These calculated values have been blurred a little, so none is exact

Formula	Symmetry	System	Theory	Remark	Result
wurtzite beryllium monoxide	P6<sub>3</sub>mc, no. 186	diffusion of the Na<sub>Be</sub>-V<sub>Be</sub> complex, q=-3	approximate HSE06	The guest and the vacancy have formal charges of one sign, so they may repel, and be kept together only by the definition	migration barrier (within the (0 0 1) plane) 1.99 eV
h-boron nitride	-	N-O pair (NB–ON)	approximate HSE06	some electrons of N_B–O_N(-2) may be the host's own; the host may rearrange around N_B(-1)	binding energy (positive if they attract) (N_B(-1) + O_N(-1) → N_B–O_N(-2)) 5.89 eV
4H-SiC	P63mc	Be on Si's site next to Sc on Si's site	approximate HSE06	Be_Si–Sc_Si can rearrange into a lower defect	binding energy (positive if they attract) (Be_Si(0) + Sc_Si(0) → Be_Si–Sc_Si(0)) 0.9 eV
low quartz (silicon(IV) oxide)	-	F-H pair (F<sub>O</sub>–H<sub>i</sub>)	approximate HSE06	-	binding energy (positive if they attract) (F_O(+1) + H_i(+1) → F_O–H_i(+2)) -0.61 eV
hafnium(IV) oxide	Pca2<sub>1</sub>, no. 29	Zr-vacancy pair (ZrHf–VHf)	approximate HSE06	Zr_Hf–v_Hf can rearrange into a lower defect; v_Hf can rearrange into a lower defect	binding energy (positive if they attract) (Zr_Hf(0) + v_Hf(-2) → Zr_Hf–v_Hf(-2)) -0.3 eV
wurtzite aluminium nitride	P6<sub>3</sub>mc, no. 186	diffusion of the Sc<sub>Al</sub>-V<sub>Al</sub> complex, q=-3	approximate r²SCAN	-	migration barrier (within the (0 0 1) plane) 2.86 eV
B3 aluminium arsenide	-	Be-C pair (BeAl–CAs)	approximate HSE06	Be_Al–C_As(0) may not be converged	transition level below conduction band (0/-1) 2.03 eV
anatase titanium(IV) oxide	I4<sub>1</sub>/amd, no. 141	N-vacancy pair (NO–VO)	approximate HSE06	N_O–v_O(+1) is lower with its parts further apart; a level of N_O–v_O may be missing	binding energy (positive if they attract) (between neutral defects) 2.47 eV
bixbyite diindium trioxide	Ia-3, no. 206	C-vacancy pair (CO–VO)	approximate HSE06	the host may rearrange around C_O–v_O(+4)	transition level below conduction band (+4/0) 0.17 eV
α-aluminum(III) oxide	R-3c, no. 167	Ge-Ti pair (GeAl–TiAl)	approximate HSE06	some electrons of Ge_Al–Ti_Al(-3) may be the host's own	binding energy (positive if they attract) (Ge_Al(-2) + Ti_Al(-1) → Ge_Al–Ti_Al(-3)) 0.11 eV
2H-moly disulfide	P6<sub>3</sub>/mmc, no. 194	Nb-vacancy pair (NbMo–VMo)	approximate HSE06	Nb_Mo–v_Mo(-3) may not be converged	transition level above valence band (-2/-3) 1.68 eV
zircon-type ZrSiO<sub>4</sub>	I4<sub>1</sub>/amd, no. 141	interstitial Co diffusion, q=+3	approximate HSE06	At the highest saddle the closed shell isn't the lowest electronic state; If the spin changes on the way, to 4 unpaired electrons, the barrier in r2SCAN could be as low as 1.07 eV; If the spin changes on the way, to 4 unpaired electrons, the barrier in HSE06 could be as low as 0.86 eV; If the spin changes on the way, to 2 unpaired electrons, the barrier in r2SCAN in the smaller cell could be as low as 1.23 eV	migration barrier (along [0 0 1]) 2.05 eV
hafnium(IV) silicate	I4<sub>1</sub>/amd, no. 141	N-N pair (NO–NO)	approximate HSE06	-	transition level above valence band (+1/0) 2.67 eV
tetragonal strontium titanium trioxide	-	Mg-vacancy pair (MgTi–VO)	approximate HSE06	sensitive to the host's soft mode; the perfect host can distort, which the reference lacks	binding energy (positive if they attract) (Mg_Ti(-2) + v_O(+2) → Mg_Ti–v_O(0)) 0.68 eV
HfZrO4	Pc	Al on Zr's site next to Ti on Hf's site, an ordered alloy	approximate HSE06	-	binding energy (positive if they attract) (Al_Zr(-1) + Ti_Hf(0) → Al_Zr–Ti_Hf(-1)) 0.08 eV
zinc-blende ZnSe	F-43m, no. 216	interstitial P diffusion, q=-1	approximate r²SCAN	-	migration barrier (in all three dimensions) 0.47 eV
m-zirconium(IV) oxide	-	Nb-Si pair (NbZr–SiZr)	approximate HSE06	-	transition level above valence band (+1/0) 3.75 eV
A-lanthanum sesquioxide	-	Al-Si pair (AlLa–SiLa)	approximate HSE06	-	binding energy (positive if they attract) (Fermi level at the host's own trapped hole's level) -0.06 eV
diamond (carbon)	-	Be-S pair (BeC–SC)	approximate HSE06	at or just beyond a band edge in HSE06	transition level above valence band (+1/0) -0.57 eV
zinc-blende gallium monoarsenide	-	Sn-vacancy pair (SnGa–VAs)	approximate HSE06	Sn_Ga–v_As(-1) can rearrange into a lower defect; Sn_Ga–v_As can rearrange into a lower defect	transition level below conduction band (0/-1) 0.41 eV
InGaZnO4	P2/m	Li on Zn's site next to Mg on Zn's site, an ordered alloy	approximate HSE06	-	transition level above valence band (+1/0) 0.48 eV
rutile germanium(IV) oxide	-	Sb-vacancy pair (SbGe–VGe)	approximate HSE06	the host may rearrange around Sb_Ge–v_Ge(+3); a lower state of Sb_Ge–v_Ge(+3) may be missing; the host may rearrange around Sb_Ge–v_Ge(+1)	transition level above valence band (+3/+1) 0.23 eV
wurtzite GaN	P63mc	S on N's site next to interstitial F	approximate HSE06	F_i can rearrange into a lower defect	binding energy (positive if they attract) (S_N(+1) + F_i(-1) → S_N–F_i(0)) 0.47 eV
Ga2O3	C2/m	Ar migration by the interstitial mechanism, β-phase, charge 0	approximate r²SCAN	-	migration barrier (along [0 1 0]) 0.22 eV